Compound	Space group	Functional	Result
La₂CuSbPd₂Se₉	Imm2	ML-HSE06 hybrid DFT	predicted minimum direct band gap 0.74 eV
Pd₂SnRh₃Sb₄	P4̄m2	ML-r2SCAN meta-GGA	average interband dielectric loss factor ε″ over the 800–2500 nm band 32.6